Surrogate-model predictions

According to estimated r2SCAN, the -6 state of Be_Zr–V_Zr pair in monoclinic ZrO2 has a migration barrier of 1.83 eV.